Compound  Method  Remark  Reversible work per unit area to separate the interface into two free surfaces [J/m²]
Na(110) on Ta2O5(100) (B-type pentoxide structure)  ML-r²SCAN+rVV10  this method failed a lab check  0.9
Rh(001) on Mo2N(101) (anti-anatase structure)  ML-r²SCAN+rVV10  this method failed a lab check  4.4
Zr(0001) on MoB(110) (α-MoB structure)  ML-r²SCAN+rVV10  this method failed a lab check  4.4
TiO2-terminated BaTiO<sub>3</sub>(001) (cubic perovskite type)/CuZn(110) interface  ML-r²SCAN+rVV10  this method failed a lab check  1.1
Na(110) on Ga2O3(100) (β-gallia structure)  ML-r²SCAN+rVV10  this method failed a lab check  0.7
TaN-terminated Ta<sub>2</sub>N(−12−11) (ε-Fe2N type)/Ir(001) interface  ML-r²SCAN+rVV10  this method failed a lab check  5.7
Hf-terminated SrHfO<sub>3</sub>(010) (orthorhombic perovskite type)/K(110) interface  ML-r²SCAN+rVV10  this method failed a lab check  0.7
YPO<sub>4</sub>(100) (zircon type)/Ir(001) interface  ML-r²SCAN+rVV10  this method failed a lab check  1.0
InTaO<sub>4</sub>(010) (wolframite type)/TiAl(101) interface  ML-r²SCAN+rVV10  this method failed a lab check  2.4
SnO(001) (litharge type)/Ga(010) interface  ML-r²SCAN+rVV10  this method failed a lab check  0.8
YB<sub>2</sub>(10−11) (aluminium diboride type)/Rh(001) interface  ML-r²SCAN+rVV10  this method failed a lab check  4.4
TaN-terminated TaN(11−21) (ε-TaN structure)/Pd(001) interface  ML-r²SCAN+rVV10  this method failed a lab check  3.6
Na<sub>2</sub>O(111) (antifluorite type)/Sc(0001) interface  ML-r²SCAN+rVV10  this method failed a lab check  0.8
Au(001) on Ni2B(101) (CuAl2 structure)  ML-r²SCAN+rVV10  this method failed a lab check  3.1
Ru(0001) on LaScO3(001) (orthorhombic perovskite structure)  ML-r²SCAN+rVV10  this method failed a lab check  1.7
SiC(10−10) (4H structure)/Zn(0001) interface  ML-r²SCAN+rVV10  this method failed a lab check  2.1
YTaO<sub>4</sub>(−111) (M′-fergusonite type)/Ag(111) interface  ML-r²SCAN+rVV10  this method failed a lab check  0.6
Mg(0001) on La2SiO5(100) (X1 oxyorthosilicate structure)  ML-r²SCAN+rVV10  this method failed a lab check  0.8
TiSi(110) (FeB type)/Cu(001) interface  ML-r²SCAN+rVV10  this method failed a lab check  2.9
Ta<sub>2</sub>C(0001) (anti-CdI2 type)/Ni(111) interface  ML-r²SCAN+rVV10  this method failed a lab check  5.6
IrO<sub>2</sub>(101) (rutile type)/Cd(0001) interface  ML-r²SCAN+rVV10  this method failed a lab check  1.7
SrO(110) (rock salt type)/Cu(001) interface  ML-r²SCAN+rVV10  this method failed a lab check  1.4
SrF<sub>2</sub>(110) (fluorite type)/Au(111) interface  ML-r²SCAN+rVV10  this method failed a lab check  0.4
Hf-terminated SrHfO<sub>3</sub>(010) (orthorhombic perovskite type)/Cu<sub>3</sub>Au(111) interface  ML-r²SCAN+rVV10  this method failed a lab check  1.1
SrO-terminated SrTiO<sub>3</sub>(001) (cubic perovskite type)/W(110) interface  ML-r²SCAN+rVV10  this method failed a lab check  1.2
Hf-terminated SrHfO<sub>3</sub>(101) (orthorhombic perovskite type)/Al(111) interface  ML-r²SCAN+rVV10  this method failed a lab check  1.2
Cu(111) on SrSnO3(001) (orthorhombic perovskite structure)  ML-r²SCAN+rVV10  this method failed a lab check  1.5
Zr-terminated ZrB<sub>2</sub>(0001) (aluminium diboride type)/Al<sub>3</sub>Sc(111) interface  ML-r²SCAN+rVV10  this method failed a lab check  3.5
IrO<sub>2</sub>(100) (rutile type)/Ag(111) interface  ML-r²SCAN+rVV10  this method failed a lab check  1.8
Pt<sub>2</sub>Si(100) (ThH2 type)/NiAl(110) interface  ML-r²SCAN+rVV10  this method failed a lab check  3.2
Ni(111) on TiSi-ended Ti5Si3(10−11) (Mn5Si3 structure)  ML-r²SCAN+rVV10  this method failed a lab check  4.1
MoN-terminated MoN(11−20) (δ-MoN type)/K(110) interface  ML-r²SCAN+rVV10  this method failed a lab check  1.1